In place of calculations or measurements, all entries below give a machine-learned model's estimate of what the named method would yield. Some random noise has been added.

Property: relaxed separation work; system: the Tl(0001)/delafossite-type PtCoO2(11-20) boundary decorated with S at 1.38 monolayer coverage (remark: not checked against measurements); ML-r2SCAN value: 0.5 J/m2.
Entry for W(110) on AlF3(01-12) (rhombohedral trifluoride structure) with an amount of F equivalent to 2/3 ML between them (remark: not checked against measurements): ML-r2SCAN separation energy per unit area (after relaxation, impurity kept on the side that minimizes the energy) = 0.57 J/m².
For the relaxed film-substrate work of separation for the interface between Al3Sc(111) and WSi-ended W5Si3(110) (W5Si3 structure) containing 1/2 ML of B (remark: not checked against measurements), the ML-r2SCAN value is 3.1 J/m².
Density functional theory with ML-r2SCAN+rVV10 puts the film-substrate work of separation (including relaxation, with the impurity remaining on the surface where it is more stable) for PtCoO2(11-20) (delafossite structure) covered first with 1.1e15 F atoms per square centimetre and then with Rh(111) (remark: this method has passed no lab check, and failed one on pairs that react) at 2.0 J/m2.
Evaluating the work of adhesion (energy per area to part the interface into relaxed surfaces, leaving the impurity where the energy is lower) for a layer of Cr(110) on a substrate of SrF2(111) (fluorite structure) with C at 0.44 monolayer coverage sandwiched between them (remark: not checked against measurements) with ML-r2SCAN gives 0.3 J/m2.
[ML-r2SCAN] The relaxed work of separation for Re(0001) in contact with PdSi(011) (MnP structure) across an interface containing 1.1e15 B atoms per square centimetre (remark: not checked against measurements) is 2.25 J/m².
The ML-r2SCAN+rVV10 result for the separation energy per unit area (after relaxation, impurity kept on the side that minimizes the energy) of the Ir(111)/CuAl2-type Ni2B(101) interface with an amount of Al equivalent to 0.14 ML (remark: this method has passed no lab check, and failed one on pairs that react) is 4.3 J/m2.
Q: What is the ML-r2SCAN film-substrate work of separation (including relaxation, with the impurity remaining on the surface where it is more stable) for delafossite-type PtCoO2(11-20) coated with Pt(001), with 6.9e14 S atoms per square centimetre at the boundary (remark: not checked against measurements)? A: about 0.92 J/m².
Within ML-r2SCAN+rVV10, the interfacial work of separation for the Ir(111)/tetragonal zirconia-type ZrO2(101) junction incorporating 6.6e14 atoms/cm² of S (remark: this method failed a lab check: a work of adhesion's change between two substrates) comes to 0.4 J/m².
[ML-r2SCAN+rVV10] The relaxed adhesion energy (work per area to split the interface, minimized over which surface keeps the impurity) for Au(001)/Pd2Si(0001) (Fe2P structure) with 1.4e15 atoms/cm² of Mg between film and substrate (remark: this method has passed no lab check, and failed one on pairs that react) is 2.7 J/m2.
Question: For the interface between Ga(010) and ZrC(001) (rock salt structure) containing P at 0.89 monolayer coverage (remark: not checked against measurements), what is the relaxed film-substrate work of separation in ML-r2SCAN? Answer: about 0.7 J/m².
The separation energy per unit area (after relaxation, impurity kept on the side that minimizes the energy) that ML-r2SCAN+rVV10 assigns to a film of Os(0001) on monoclinic tungsten trioxide-type WO3(001) with 4.6 atoms of C per square nanometre at the interface (remark: this method failed a lab check: a work of adhesion's change between two substrates) is 0.69 J/m².
Within the ML-r2SCAN+rVV10 approximation, the work of separation (relaxed, with the impurity staying on whichever surface gives the lower energy) for FeSi-type RhSi(110) coated with Pb(001), with Mg at 1.31 monolayer coverage at the boundary (remark: this method has passed no lab check, and failed one on pairs that react) takes the value 1.43 J/m2.
System: the Y(0001)/MgO(001) (rock salt structure) stack with N at 1.56 monolayer coverage between the layers (remark: not checked against measurements); functional: ML-r2SCAN; relaxed work of separation (impurity left on the energetically preferred surface): about 0.08 J/m².
